Neural-network predictions (not simulated directly)

- junction between KNb0.25Sb0.75O3 and Ba0.5Pb0.5SnO3 (substrate: Ba0.5Pb0.5SnO3(001)): an ML model of a dielectric-dependent hybrid with spin–orbit coupling (remark: this method failed a lab check) conduction band discontinuity ΔEc (positive if higher in the second layer) 0.70 eV
- (101)-oriented Zr2Ti2Ge3 surface (space group C2/m): an ML model of the study of adsorption in HSE06 (starting from r²SCAN's structures) E_ads(H) from HSE06 -1.07 eV
- EuDyCuSe3 (space group Pnma), (012) surface: ML-r²SCAN+rVV10 surface formation energy 0.78 J/m²
- Ti2CBi2 (space group R-3m): ML-r2SCAN formation energy -0.54 eV per atom
- Zr2V3C4 (space group C2/m): ML-r²SCAN, quasi-harmonic to first order average linear CTE at 300 K (r2SCAN) 5.6 ppm/°C
- CuZn(110)/1L Bi2Se3: ML-r²SCAN+rVV10 unrelaxed interfacial cleavage energy 1.03 J/m²
- P (space group Cmce), dilute Cu impurity: ML-r²SCAN+rVV10 enthalpy of solution from the pure element 0.99 eV
- La3In on a 6H-SiC(0001) substrate: ML-r2SCAN interfacial energy γ 1.12 J/m²
- Pb11C13 (space group Cm): ML-HSE06 formation energy 0.22 eV per atom
- (001)-oriented BaSrRhP surface (space group Amm2): ML-r²SCAN+rVV10 surface formation energy 0.49 J/m²
- FeTlRh2O6 (space group R3): ML-r²SCAN+U incompressibility 200 GPa
- LiSrCuSiSe4 (space group I-4): ML-r2SCAN electronic dielectric permittivity εel (r2SCAN meta-GGA) 6.09